ML-r2SCAN+rVV10 predicts that triclinic Ga2CdTeSe3 (space group P1) (remark: without LO-TO splitting) has a highest optical phonon frequency at Γ of 247 cm⁻¹.
ML-DFT (r2SCAN) predicts that cubic InKF3 (space group Pm-3m) (remark: without LO-TO splitting) has a highest optical phonon frequency at Γ of 431 cm⁻¹.
ML-r2SCANh gives Zr2(CN2)F6 (space group P42/mcm) (remark: without LO-TO splitting) a highest optical phonon frequency at Γ of 2227 cm⁻¹.
ML-DFT (r2SCAN) gives Cs11SrLaZr5As12 (space group P1) (remark: without LO-TO splitting) a highest optical phonon frequency at Γ of 283 cm⁻¹.
ML-r2SCAN+U gives CaV2Fe2P2W2O18 (space group P-1) (remark: without LO-TO splitting) a highest optical phonon frequency at Γ of 1093 cm⁻¹.
ML-DFT (r2SCAN) predicts that hexagonal WY3O6F3 (space group P63/m) (remark: without LO-TO splitting) has a highest optical phonon frequency at Γ of 848 cm⁻¹.
ML-r2SCAN+U predicts that Cu3TiO6 (space group P1) (remark: without LO-TO splitting) has a highest optical phonon frequency at Γ of 734 cm⁻¹.
ML-r2SCAN+U gives K2MnAs2O7 (space group P21) (remark: without LO-TO splitting) a highest optical phonon frequency at Γ of 904 cm⁻¹.
ML-DFT (r2SCAN) predicts that Cs2NiF4 (space group Fdd2) (remark: without LO-TO splitting) has a highest optical phonon frequency at Γ of 456 cm⁻¹.
ML-DFT (r2SCAN) predicts that Ba2MgWO6 (space group Fm-3m) (remark: without LO-TO splitting) has a highest optical phonon frequency at Γ of 805 cm⁻¹.
ML-r2SCANh gives orthorhombic InAgSeS (space group I212121) (remark: without LO-TO splitting) a highest optical phonon frequency at Γ of 310 cm⁻¹.
ML-DFT (r2SCAN) gives orthorhombic SnV4Te4Se2S2 (space group Cmc21) (remark: without LO-TO splitting) a highest optical phonon frequency at Γ of 376 cm⁻¹.